Estimated by a model fitted to DFT

ML-HSE06 gives a complex of O occupying one C site and the Cr interstitial at nearest-neighbour separation in C [Fd-3m] a charge-conserving binding energy for O_C(0) + Cr_i(+1) → O_C–Cr_i(+1) of 3.92 eV.